Machine-learning estimates, not calculations

- film of Ta(100) on Lu2O3(100): ML-estimated r2SCAN+rVV10 (remark: this method failed a lab check: work of separation) work of separation (WoS) 1.6 J m⁻²
- P63/mmc LaSeF(10-10) on Pnma SrZrO3(010): ML-estimated r2SCAN+rVV10 work of separation (WoS) 1 J m⁻²
- film of BaNb4O6(001) on Pt2Te3(0001): ML-estimated r2SCAN+rVV10 work of separation (WoS) 0.7 J m⁻²
- film of LaSn3(100) on MgTe(10-10): ML-estimated r2SCAN+rVV10 (remark: this method failed a lab check: work of separation) work of separation (WoS) 0.7 J m⁻²
- film of ScAl3(111) on AcOCl(001): ML-estimated r2SCAN+rVV10 (remark: this method failed a lab check: work of separation) work of separation (WoS) 0.3 J m⁻²
- film of MgBe2N2(0001) on RbDyO2(0001): ML-estimated r2SCAN+rVV10 work of separation (WoS) 0.2 J m⁻²
- film of Zn(0001) on CrO2(110): ML-estimated r2SCAN+rVV10 work of separation (WoS) 1.4 J m⁻²
- Pm-3m YB6(110) on P4mm PbTiO3(210): ML-estimated r2SCAN+rVV10 (remark: this method failed a lab check: work of separation) work of separation (WoS) 2.1 J m⁻²